ML estimates for real and hypothetical materials (not calculations)

ML-r2SCAN run on Ti3SiC2/In2AsP(110) Schottky junction finished: interface energy per unit area = -0.8 J/m²
ML-r2SCAN run on NbTa2NdN6 in Pnma (remark: 4f levels left out) finished: estimated E_gap = 1.0 eV
ML-r²SCAN+rVV10 with HSE06 band edges run on CuPd(110) on MoO3(100) (molybdite structure) finished: Schottky barrier height for electrons = 0.4 eV
ML-PBEsol run on Na2ThMoO6 in Pna21, (110) surface finished: specific surface energy = 0.6 J/m²
an ML model of an optimally tuned hybrid with spin-orbit coupling run on C9H6O3W in P21/m finished: estimated E_gap = 4.5 eV
ML-HSE06 + SOC run on GaAsSb (56.25% Sb)/InAlAs (37.5% In) heterojunction, pseudomorphic on AlAs(001) (remark: this method failed a lab check) finished: VBO (GaAs0.4375Sb0.5625 relative to In0.375Al0.625As) = 0.9 eV
ML-r²SCAN+rVV10 run on ReNa2I6 in R-3 finished: estimated E_gap = 1.4 eV
ML-r2SCAN run on W in Pm-3n, isolated Mn solute atom finished: heat of solution with respect to the pure elemental solute = 0.5 eV
ML-r²SCAN+rVV10 with HSE06 band edges run on monolayer PtTe2 on CuZn(110) (remark: this method failed a lab check) finished: Schottky barrier height for electrons = 0.8 eV
ML-r2SCAN run on Cu4H18C27S4N8 in Ama2, evaluated at temperature T = 300 K finished: isotopically pure lattice thermal conductivity = 1.3 W/m·K
ML-r²SCAN+rVV10 with HSE06 band edges run on Rh(001) on GaPO4(01−12) (berlinite structure) finished: Schottky barrier height for electrons = 2.7 eV
ML-r²SCAN+rVV10 with HSE06 band edges run on hexagonal C(0001) on HgO(100) (Fm-3m), lattice match 2 (remark: this method failed a lab check) finished: Schottky barrier height for electrons = -0.2 eV
ML-r2SCAN run on Nb3Pb/3C-SiC(001) Schottky junction finished: interface energy per unit area = 1.7 J/m²
ML-HSE06 + SOC run on In0.75Ga0.25As0.625P0.375/InAlP (62.5% In) heterojunction, pseudomorphic on GaAs(001) (remark: this method failed a lab check) finished: CBO (In0.625Al0.375P relative to In0.75Ga0.25As0.625P0.375) = 0.7 eV
ML-r²SCAN+rVV10 run on monolayer ZrS3 on Pd(111) finished: unrelaxed work of separation W_sep = 1.8 J/m²
ML-r2SCAN run on BaAs2O6 in P21 finished: ΔEf = -1.9 eV per atom
ML-r2SCAN run on KCs2CrH6 in C2/c finished: ΔEf = -0.3 eV per atom
ML-HSE06 run on AlN in F-43m, Si on the N site (remark: further charges may be stable) finished: donor level (+/0) above Ev = 2.3 eV
ML-HSE06 run on Nb2Sr4O9 in P63/m, Ga on the Nb site (remark: further charges may be stable) finished: acceptor level (0/-) above Ev = 1.4 eV
ML-r²SCAN+rVV10 with HSE06 band edges run on Mo2C(111) on CaCd2P2(10-11), lattice match 3 (remark: this method failed a lab check) finished: Schottky barrier height for electrons = 0.5 eV
ML-r²SCAN+rVV10 with HSE06 band edges run on Nb(110) on monoclinic BiVO4(010) (remark: this method failed a lab check) finished: Schottky barrier height for electrons = 0.3 eV
ML-r²SCAN+rVV10 run on V-ended V3Si(001) covered by Ru(0001) (remark: this method failed a lab check) finished: separation work = 5.1 J/m²
ML-HSE06 run on LaBTeO5 in Pbca finished: ε_inf = 3.6
an ML model of a learned potential run on amorphous Si58Y42 oxide finished: mass density (ρ) = 3.6 g/cm^3